Predictions of a model fitted to DFT:

When Na<sub>5</sub>Os<sub>3</sub>O<sub>6</sub>F<sub>6</sub> [C2/m, No. 12] is calculated with ML-r²SCAN, the formation energy is -2.04 eV atom⁻¹.